According to ML-DFT-r2SCAN, ZnSe(001) with an Ag3Sb overlayer has an interface energy of 0.57 J/m². At the ML-DFT-r2SCAN level, BeTe(110) with a LaRh2 overlayer shows an interface energy of -0.32 J/m². At the ML-DFT-r2SCAN level, GaN(0001) with a PdGa overlayer shows an interface energy of 1.61 J/m². At the ML-DFT-r2SCAN level, ZrNi2Si2 on CdS(0001) shows an interface energy of 0.21 J/m². According to ML-DFT-r2SCAN, MoRh3 on c-BN(110) has an interface energy of 4.03 J/m². At the ML-DFT-r2SCAN level, Si(001) with a TaSn2 overlayer, with Se segregation shows an interface energy of 0.79 J/m². According to ML-DFT-r2SCAN, AlN(000-1) with a GdB6 overlayer has an interface energy of 2.04 J/m². At the ML-DFT-r2SCAN level, AlGaN2(0001) with a V2AlC overlayer shows an interface energy of -0.06 J/m². According to ML-DFT-r2SCAN, InAlP2(001) with a RhSi overlayer has an interface energy of 1.23 J/m². At the ML-DFT-r2SCAN level, c-BN(110) with a Cu3Se2 overlayer shows an interface energy of 3.36 J/m². At the ML-DFT-r2SCAN level, WGe2 on ZnO(000-1) shows an interface energy of 1.35 J/m². At the ML-DFT-r2SCAN level, AlN(10-10) with a NbRh3 overlayer shows an interface energy of 2.49 J/m². According to ML-DFT-r2SCAN, InAlAs2(001) with a ScNi2 overlayer has an interface energy of 0.18 J/m². According to ML-DFT-r2SCAN, InAlP2(110) with a LaPd3 overlayer has an interface energy of 0.00 J/m². According to ML-DFT-r2SCAN, H-terminated diamond(001) with a CuGa2 overlayer has an interface energy of 0.91 J/m². According to ML-DFT-r2SCAN, Ge(111) with a TiNi2Ga overlayer has an interface energy of 0.49 J/m². According to ML-DFT-r2SCAN, Ge(110) with an α-FeSi2 overlayer has an interface energy of 1.57 J/m². At the ML-DFT-r2SCAN level, Ti2Pd3 on AlGaSb2(001) shows an interface energy of 0.23 J/m². According to ML-DFT-r2SCAN, Si(001) with an YRh5 overlayer, with B segregation has an interface energy of -2.59 J/m². According to ML-DFT-r2SCAN, AlGaN2(10-10) with a NiSi overlayer has an interface energy of 1.62 J/m². At the ML-DFT-r2SCAN level, Si(110) with a CaBi2 overlayer, with Zn segregation shows an interface energy of 0.51 J/m². According to ML-DFT-r2SCAN, AlAs(001) with a Dy overlayer has an interface energy of -2.27 J/m². According to ML-DFT-r2SCAN, c-BN(001) with a Cr3Si overlayer has an interface energy of 4.44 J/m². At the ML-DFT-r2SCAN level, ZnTe(110) with a PdSn4 overlayer shows an interface energy of 0.58 J/m². At the ML-DFT-r2SCAN level, SrGe on InGaP2(110) shows an interface energy of -0.25 J/m². According to ML-DFT-r2SCAN, GaN(000-1) with a VN overlayer has an interface energy of 1.08 J/m². At the ML-DFT-r2SCAN level, BP(001) with a WRh3 overlayer shows an interface energy of 1.22 J/m². At the ML-DFT-r2SCAN level, InAlP2(110) with an YSi overlayer shows an interface energy of -0.44 J/m². According to ML-DFT-r2SCAN, Mo3Si on H-terminated diamond(110) has an interface energy of 1.57 J/m². At the ML-DFT-r2SCAN level, O-terminated diamond(111) with a Lu overlayer shows an interface energy of -7.06 J/m². At the ML-DFT-r2SCAN level, SiGe(110) with a Ta2Si overlayer shows an interface energy of 1.43 J/m². At the ML-DFT-r2SCAN level, Si(001) with a MoNi3 overlayer, with Sn segregation shows an interface energy of 0.01 J/m².